# Learned estimates of DFT results for real and hypothetical materials

hexagonal V₂Ti₃As₃ (P6₃/mcm); ML-r2SCAN; shear modulus: 69 GPa
tetragonal Bi₂AgSc (P4/nmm); ML-r2SCAN+rVV10; shear modulus: 22 GPa
triclinic Sb₂O₂BrF (P1̄); ML-r2SCAN+rVV10; shear modulus: 13 GPa
triclinic Ti₇RuPd₈F₄₈ (P1); ML-r2SCAN; shear modulus: 17 GPa
Cu2Ga3 (P-3m1); ML-r2SCAN; shear modulus: 35 GPa
triclinic AlTiZrGeTe₄ (P1); ML-r2SCAN+rVV10; shear modulus: 30 GPa
triclinic NiSr₁₅O₁₆ (P1); ML-r2SCAN; shear modulus: 54 GPa
monoclinic Zn₃Ga₂SiPtO₁₀ (P2₁/c); ML-r2SCAN; shear modulus: 69 GPa
Cs2ZrB2MoCl2O8 (P21); ML-r2SCAN; shear modulus: 16 GPa
triclinic ordered BaCa₂Y₂Se₃.₅S₂.₅ (P1̄); ML-r2SCAN; shear modulus: 32 GPa
Hf8Sn7O32N (Fmmm); ML-r2SCAN+rVV10; shear modulus: 98 GPa
hexagonal W₆Pt₃RuTa₃Sc₂ (P6₃/mmc); ML-r2SCAN; shear modulus: 108 GPa
triclinic Ga₆Na₅N₁₂ (P1̄); ML-r2SCAN+U+rVV10; shear modulus: 36 GPa
cubic Co₇Al₂ScSi₅ (Fm3̄m); ML-r2SCAN; shear modulus: 119 GPa
hexagonal Ag₂In₃IrLa₃ (P6̄2m); ML-r2SCAN; shear modulus: 24 GPa
trigonal ordered Sc₂Ta₁.₂₅Nb₃.₇₅B₈C₃ (P3̄m1); ML-r2SCAN+rVV10; shear modulus: 230 GPa